ML estimates for known or invented materials.

Calculations on the monoclinic Cu₂SiS₃ (010)/cubic Cu (111) interface with ML-r2SCAN+rVV10 (remark: this method failed a lab check) yield a work of separation W_sep of 1.65 J m-2. With ML-r2SCAN+rVV10, we obtain for the hexagonal Ti₂AlN (0001)/tetragonal ZnCN₂ (110) interface (remark: this method failed a lab check) a work of separation W_sep of 2.70 J m-2. Calculations on I41/a BaAu2O4(112) on Pm-3m CsPbBr3(110) with ML-r2SCAN+rVV10 (remark: this method failed a lab check) yield a work of separation W_sep of 1.20 J m-2. With ML-r2SCAN+rVV10, we obtain for the orthorhombic CaNb₂O₄ (100)/monoclinic In₆S₇ (001) interface (remark: this method failed a lab check) a work of separation W_sep of 1.17 J m-2.